Compound	Symmetry	Method	ΔH_f [eV/atom]
TlInP2S6	R3m	ML-r²SCAN+rVV10	-0.46